# Machine-learning estimates for materials that may not exist

ML-r²SCAN gives a (100)-oriented Ba₂P₂O₇ surface [Pnma] (from the bulk band edges) an ionization energy of 5.48 eV.
ML-r²SCAN predicts that a (112)-oriented HfPt₂Ge₂ surface [P4/nmm] has an adsorption energy of CO by r2SCAN of -1.28 eV.
an ML model of an optimally tuned hybrid with spin-orbit coupling gives TcClF₃ [P6₃/m] an estimated band gap of 4.52 eV.
ML-RPBE gives a (110)-oriented HfP₂ surface [P4/nmm] an adsorption energy of N by RPBE of -0.06 eV.
ML-HSE06 predicts that sulfur on the sodium site in NaZnAlS₃ [Cc] (remark: further charges may be stable) has a transition level above valence band (+1/0) of 1.12 eV.
ML-HSE06 predicts that a (010)-oriented MgPdPt₂O₆ surface [Cmmm] (from the bulk band edges) has an ionization energy of 5.77 eV.
ML-HSE06 + spin-orbit coupling predicts that GaP/GaAs on GaAs(001) (remark: this method failed a lab check) has an electron barrier from the first layer into the second of -0.01 eV.
ML-r²SCAN with HSE06 band edges predicts that a vacancy on the rhenium sublattice in Ba₂Sr₂La₂ReTcO₁₂ [P1] (in the growth that favours it most) (remark: further charges may be stable) has a formation energy with Fermi level in mid gap of 1.56 eV.
ML-r²SCAN predicts that ScNb₂CBi [P4/mmm] has a plasma frequency of 3.95 eV.
ML-r²SCAN gives Sr₅Al [Pnma] a formation energy of -0.04 eV/atom.
ML-RPBE predicts that a (130)-oriented BeTi₆N₄ surface [Cmcm] has an adsorption energy of O by RPBE of -2.77 eV.
ML-r²SCAN predicts that Al2SnO(BO3)2 [R32] (at 300 K) has an isotopically pure lattice thermal conductivity of 2.87 W/(m K).
ML-r²SCAN predicts that a Fe contact to ZnO(0001) has an interface energy of 3.45 J/m².
ML-r²SCAN predicts that amorphous Si58La36Y6 oxide (remark: a learned potential made the glass) has an estimated gap with tail states of 4.58 eV.
ML-HSE06, on the structure from r²SCAN+U gives Sr₂Pr₃Mn₂BiO₁₂ [Pm] an electronic permittivity of 5.70.
ML-r²SCAN predicts that a neutral vacancy on the selenium sublattice in Y₆SiSe₅ [C2/m] (Se-rich) has a formation energy of 4.58 eV.
ML-PBE0 predicts that SrHfGeO₅ [C2/c] has an electronic permittivity of 3.30.
ML-r²SCAN+rVV10 predicts that amorphous Nb–In–B–Ti–O (21.4 at.% Nb, 4 at.% In, 3.1 at.% B, 2.5 at.% Ti and 69 at.% O) (remark: a learned potential made the glass) has a Young's modulus of 72 GPa.
ML-r²SCAN+U predicts that Y₁₁BeW₁₂O₄₈ [P1] has a formation energy of -2.87 eV/atom.
an ML model of the study of a defect (r²SCAN, against HSE06's band edges) gives Pd on In's site in ZnIn2SnP4 [I-42m] (remark: further charges may be stable) a defect's formation energy in mid-gap, under the growth that favours it of 2.28 eV.
ML-r²SCAN+rVV10 with HSE06 band edges gives Cr on Ti's site in Ba2TiS4 [P21/m] (remark: further charges may be stable) a transition level above valence band (+1/0) of 0.87 eV.
ML-r²SCAN+rVV10 gives Sr₂HfCuNiSe₉ [Cmc2₁] an estimated band gap of 0.00 eV.
ML-r²SCAN gives a (150)-oriented Be₂TiS₂Br₄ surface [Ibam] a surface energy of 0.05 J/m2.
ML-r²SCAN, quasi-harmonic to first order gives Pr₂Mo₂C₃ [C2/m] a mean linear thermal expansion at 300 K by r2SCAN of 6.1 10⁻⁶/K.